Neural-network predictions:

[ML-r²SCAN] orthorhombic KTi2N3 [Cmcm]: splitting between the lowest and second-lowest conduction bands = 1.06 eV
[ML-r²SCAN] tetragonal CaMg10Zn3Ag5 [I4mm]: elastic stiffness constant C33 = 85 GPa